According to ML-r2SCAN+rVV10, glassy Te0.52Ga0.38S0.1 (remark: a learned potential made the glass) has a tensile modulus of 30.1 GPa. At the ML-r²SCAN level, ordered K0.5Li0.5Sr3SbO6 [Cmc21] shows an average electron effective mass of 0.48 m₀. According to ML-HSE, amorphous S80Sr17Al3 oxynitride with 34% N (remark: a learned potential made the glass) has an estimated band gap (tail states included) of 4.13 eV. At the ML-HSE level, a Rh substitutional on Ge (Rh_Ge) in Rb3AuGe4 (rubidium gold germanide) [Pmmn] (remark: further charges may be stable) shows an E(+1/0) - E_VBM of 0.22 eV. At the ML-r2SCAN+rVV10 level, the (110) surface of La3CO2 [I4/mmm] shows a γ_surf of 0.94 J/m2. At the ML-r2SCAN+rVV10 with HSE06 band edges level, the polar orthorhombic hafnia-type ZrO2(110)–Y(0001) interface shows an n-SBH of 0.98 eV. At the ML-r2SCANh level, CaAlSi4N7 [P63mc] shows an optical permittivity ε_opt of 4.27. At the ML-r2SCAN+rVV10 level, ZrCl4 (zirconium chloride) [P2/c] shows a hole effective mass m_h* of 4.4 m₀. According to ML-r²SCAN, Zn3Hg3Te2Se2S2 [Pnma] has a modulus of rigidity of 18.1 GPa. According to ML-r2SCAN+rVV10, the tetragonal zirconia-type ZrO2(101)–Cd(0001) interface (remark: this method failed a lab check) has an interfacial cleavage energy of 0.51 J/m2. At the ML-r2SCAN+rVV10 with HSE06 band edges level, F-43m AlAs(100) on P42/mnm FeGa3(001) shows a valence band step from FeGa3 to AlAs of -0.31 eV. At the ML-r2SCAN+rVV10 level, amorphous Si71P20Ti9 oxide (remark: a learned potential made the glass) shows a dens. of 2.36 g/cm³. At the ML-r²SCAN level, LaIr2/O-terminated diamond(001) shows an interface energy E_int of -3.00 J/m2. According to ML-r²SCAN, TlGeS2 [Pnma] has a modulus of rigidity of 9.3 GPa. At the ML-r2SCAN with hybrid band edges level, InGaSb2 with an a-La0.6Si0.4O1.03N0.44 overlayer (remark: a learned potential made the glass; this method failed a lab check) shows a conduction band offset (La0.6Si0.4O1.03N0.44 relative to InGaSb2) of 2.80 eV. At the ML-r2SCAN+rVV10 level, bilayer Nb3Cl8 (remark: this method failed a lab check) shows a reversible work of separation per unit interface area of 0.232 J/m2. According to ML-r2SCAN+rVV10, UPa2Tl3Cd3F18 [P-31c] has an average electron effective mass of 1.06 m₀. At the ML-r²SCAN level, (Nd,Y)O_x-inserted amorphous SiO2/HfO2 (inserted cations: 75% Nd, 25% Y) (remark: a learned potential made the glass; this method failed a lab check; the HfO2 is largely crystalline) shows a ΔV_T of -0.545 V. At the ML-r2SCAN+rVV10 with HSE06 band edges level, a rhombohedral AgScO2(01-12)/orthorhombic RuGa2(111) stack shows a valence band step from RuGa2 to AgScO2 of -2.67 eV. At the ML-evGW0 level, Ca3ZnGe5O14 [P321] shows an estimated electronic band gap of 6.10 eV. According to ML-r²SCAN, LaYMn2 intermetallic [P4/mmm] has a ħω_p of 3.30 eV. According to ML-r²SCAN, Ho(TeO3)Cl [Pnma] has an average electron effective mass of 2.54 m₀. According to ML-HSE, Ra2Ca4Mg2SnC4O17 [P-1] has an optical permittivity ε_opt of 3.20. At the ML-r2SCAN+rVV10 with HSE06 band edges level, an α-Tl(10-10) contact on cubic Sc2O3(110) (remark: this method failed a lab check) shows an n-SBH of 2.09 eV.